These calculated values have been blurred a little, so none is exact

crystal & space group & case & functional & remark & result \\
\hline
β-Si3N4 & P63/m & vacancy left by a missing N atom and the Al-on-Si substitution on neighbouring sites & approximate HSE06 & - & binding energy with pair and constituents neutral 3.99 eV \\
monoclinic ZrO2 & - & Al_Zr-Al_Zr complex & approximate HSE06 & the host may rearrange around Al_Zr–Al_Zr(+1); a lower state of Al_Zr–Al_Zr(+1) may be missing; the host may rearrange around Al_Zr(+1) & binding energy (positive if they attract) (Fermi level at the host's own trapped hole's level) 2.06 eV \\
3C-SiC & - & Al atom occupying a Si site next to an Al atom occupying a Si site & approximate HSE06 & Al_Si(0) may not be converged & binding energy of the neutral pair -0.12 eV \\
monoclinic HfO2 & - & nearest-neighbor pair of a vacant O site and substitutional Lu on the Hf sublattice & approximate HSE06 & - & binding energy of the complex formed via Lu_Hf(-1) + v_O(+1) → Lu_Hf–v_O(0) 0.74 eV \\
wurtzite GaN & P63mc & vacant N site beside O substituting for N & approximate HSE06 & - & pair binding energy at total charge +1 -0.1 eV \\
wurtzite AlN & - & Ca substituting for Al and the Ga_Al substitutional defect on neighbouring sites & approximate HSE06 & - & binding energy for Ca_Al(0) + Ga_Al(0) → Ca_Al–Ga_Al(0) 0.37 eV \\
hexagonal La2O3 & - & complex of germanium in place of one lanthanum atom and a Zr_La substitution & approximate HSE06 & Ge_La–Zr_La(0) has rearranged away from the named sites; the host may rearrange around Ge_La–Zr_La(0); a level of Zr_La(0) may be missing & binding energy (positive if they attract) (between neutral defects) 3 eV \\
crystalline InGaZnO4, with Ga and Zn ordered in rows & - & one Sn atom in place of a host In atom in the first coordination shell of one O atom in an interstitial position & approximate HSE06 & - & pair binding energy for a Fermi level at mid-gap 0 eV \\